A fitted model's guesses for real and hypothetical materials (not calculations)

crystal; symmetry; functional; bulk modulus [GPa]
tetragonal Sc3AsON4; I4/mcm; ML-DFT (r2SCAN); 200